triclinic K<sub>2</sub>H<sub>7</sub>P<sub>3</sub>O<sub>9</sub> (P-1) by ML-DFT (r2SCAN) => bulk elastic modulus 18 GPa
HfFe6As6 (Immm) by ML-DFT (r2SCAN) => bulk elastic modulus 111 GPa